Properties predicted by machine learning for known or invented materials (not calculations).

Calculations on the (210) surface of FeGa2Sn [Pnma] with ML-RPBE yield an energy of hydrogen adsorption with the revised Perdew–Burke–Ernzerhof (RPBE) functional of -0.16 eV.

Calculations on the (001) surface of Pt7GaGe2 [I4/mmm, #139] with ML-BEEF-vdW, on RPBE's structures yield a H adsorption energy (BEEF-vdW) of -0.32 eV.

Calculations on the (010) surface of NbCr2C [Cmcm] with ML-RPBE yield an energy of hydrogen adsorption with the revised Perdew–Burke–Ernzerhof (RPBE) functional of -0.85 eV.

With ML-r2SCAN, we obtain for the (100) surface of SrAu4Sn [F-43m, #216] a *NH3 adsorption energy ΔE from r2SCAN of -0.87 eV.

With an ML model of the study of adsorption in HSE06+D4 (starting from r2SCAN's structures), we obtain for the (120) surface of AgLiCdSiS4 [P21/c, #14] a CO adsorption energy (HSE06+D4) of -0.48 eV.

With ML-r2SCAN, we obtain for the (110) surface of HoMn4Ge2 [P42/mnm] an O adsorption energy (r2SCAN) of -2.12 eV.

With an ML model of the study of adsorption in HSE06+D4 (starting from r2SCAN's structures), we obtain for the (111) surface of HfRh2Pt8 [C2/m, #12] a HSE06-D4 E_ad of H of -0.90 eV.

With an ML model of the study of adsorption in HSE06 (starting from r2SCAN's structures), we obtain for the (210) surface of Cd2GeP4 [Pnma, #62] an adsorption energy E_ads of F at the HSE06 level of -0.51 eV.

With ML-r2SCAN, we obtain for the (110) surface of BeZn3Te4 [P-43m] a H adsorption energy (r2SCAN) of 1.27 eV.

With ML-RPBE, we obtain for the (103) surface of W2CoB2 [Immm, #71] an energy of hydrogen adsorption with the revised Perdew–Burke–Ernzerhof (RPBE) functional of -0.63 eV.

With ML-BEEF-vdW, on RPBE's structures, we obtain for the (001) surface of NaInSi [P4/nmm, #129] a H adsorption energy (BEEF-vdW) of 0.34 eV.

With ML-RPBE, we obtain for the (001) surface of SmFe2Pt [Pmma, #51] an energy of nitrogen adsorption with the revised Perdew–Burke–Ernzerhof (RPBE) functional of -0.64 eV.